Every entry in this file is a machine-learned estimate of what the listed functional would return, not a calculated or measured result. Some random noise has been added.

The relaxed work of separation obtained with surrogate r2SCAN+rVV10 for a film of Cu(001) on rock salt-type ZrC(110) with 1.0e15 atoms/cm² of B at the interface (remark: this method has passed no lab check, and failed one on pairs that react) is 2.7 J/m2.
The entry for the Rh(001)/zircon-type ScPO₄(100) interface with 3/4 ML of Cl (remark: this method failed a lab check: a work of adhesion's change between two substrates) records the surrogate r2SCAN+rVV10 relaxed work of adhesion as 0.7 J/m2.
The impurity-modified work of separation for Pd(111) on orthorhombic perovskite-type SrSnO₃(001) with a sheet density of 2.2e14 N atoms per cm² where the two meet (remark: not checked against measurements), according to surrogate r2SCAN, is 1.2 J/m2.
Turning to Pd(111) on Si₃N₄(10-10) (β-silicon nitride type) with 13.6 B atoms per square nanometre trapped beneath the film (remark: this method failed its lab check), the surrogate r2SCAN+rVV10 relaxed work of separation (impurity left on the energetically preferred surface) amounts to about 2.94 J/m2.
Q: What is the surrogate r2SCAN relaxed separation work (lower of the values for leaving the impurity on the film or on the substrate) for a film of Sc(0001) on Ta-terminated CuAl2-type Ta₂B(001) with 11.0 S atoms per square nanometre at the interface (remark: not checked against measurements)? A: about 2.8 J/m2.
We report the surrogate r2SCAN+rVV10 relaxed work of separation (impurity left on the energetically preferred surface) for Tl(0001)/Ti-terminated 211 MAX-type Ti₂AlC(0001) with Cl impurities at 6.9e14 cm⁻² between film and substrate (remark: this method has passed no lab check, and failed one on pairs that react) as 0.7 J/m2.
Modelling an interface holding 3/4 ML of Ti between Rh(111) and Si₃N₄(0001) (α-silicon nitride type) (remark: not checked against measurements) with surrogate r2SCAN, one finds that the relaxed film-substrate work of separation is 3.1 J/m2.
Next is CuPd(110) on rutile-type IrO₂(100) with 9.4 atoms of H per square nanometre between them (remark: not checked against measurements), where surrogate r2SCAN puts the relaxed adhesion energy (work per area to split the interface, minimized over which surface keeps the impurity) at 1.2 J/m2.
Method: surrogate r2SCAN+rVV10; property: work of separation; structure: an overlayer of Cr(110) on Fe2P-type Pd₂Si(11-21) with 12.2 atoms/nm² of B at the buried interface (remark: this method has passed no lab check, and failed one on pairs that react); value: 2.75 J/m2.
The surrogate r2SCAN number for the relaxed work of separation of an overlayer of Ir(111) on Sr-terminated orthorhombic perovskite-type SrHfO₃(010) with F impurities at 4.0e14 cm⁻² at the buried interface (remark: not checked against measurements) is 0.8 J/m2.
Turning to the Cu(111)/K2NiF4-type Sr₂TiO₄(001) junction incorporating 1.2e15 F atoms per square centimetre (remark: this method failed a lab check: a work of adhesion's change between two substrates), the surrogate r2SCAN+rVV10 work of separation (relaxed separated slabs minus the joined interface, per unit area, with the impurity on its preferred side) amounts to 1.6 J/m2.
For a system consisting of Pd(001) on cubic perovskite-type SrMoO₃(110) with N at an areal density of 4.5 nm^-2 trapped beneath the film (remark: not checked against measurements), the surrogate r2SCAN relaxed separation work is 1.2 J/m2.
